Machine-learning estimates, not calculations

With ML-estimated r²SCAN+rVV10, we obtain for a L21 Co2MnSn (100)/cubic Li2AgSb (100) stack (remark: this method failed a lab check: work of separation) an ideal work of separation of 2.27 J/m2.
Calculations on a monoclinic NbAs2 (20-1)/1T-PdTe2 (0001) stack with ML-estimated r²SCAN+rVV10 yield an ideal work of separation of 0.96 J/m2.
Calculations on a hexagonal Ni3N (10-11)/rhombohedral HgIn (11-20) stack with ML-estimated r²SCAN+rVV10 yield an ideal work of separation of 3.04 J/m2.
With ML-estimated r²SCAN+rVV10, we obtain for a trigonal Ag2F (10-10)/tetragonal MgSiAs2 (101) stack (remark: this method failed a lab check: work of separation) an ideal work of separation of 1.82 J/m2.
Calculations on a cubic TbHg (110)/half-Heusler LiAlSi (110) stack with ML-estimated r²SCAN+rVV10 (remark: this method failed a lab check: work of separation) yield an ideal work of separation of 1.69 J/m2.
With ML-estimated r²SCAN+rVV10, we obtain for Ru (0001) on AlF3 (10−10) (remark: this method failed a lab check: a work of adhesion's change between two substrates) an ideal work of separation of 0.59 J/m2.
Calculations on a tetragonal Hf3Si2 (100)/cubic YZn (111) stack with ML-estimated r²SCAN+rVV10 yield an ideal work of separation of 3.06 J/m2.
Calculations on a tetragonal Zr3Si (110)/cubic Laves phase HfMo2 (110) stack with ML-estimated r²SCAN+rVV10 yield an ideal work of separation of 4.55 J/m2.
Calculations on a trigonal Ti3O (10-10)/hexagonal ZnO (10-10) stack with ML-estimated r²SCAN+rVV10 (remark: this method failed a lab check: work of separation) yield an ideal work of separation of 2.98 J/m2.
Calculations on a tetragonal Nb4N5 (001)/tetragonal WSi2 (001) stack with ML-estimated r²SCAN+rVV10 yield an ideal work of separation of 2.41 J/m2.
With ML-estimated r²SCAN+rVV10, we obtain for a cubic Nb3Ge (111)/fcc Cu (110) stack an ideal work of separation of 3.91 J/m2.
With ML-estimated r²SCAN+rVV10, we obtain for a cubic TiNiSn (110)/tetragonal SrS2 (112) stack an ideal work of separation of 2.28 J/m2.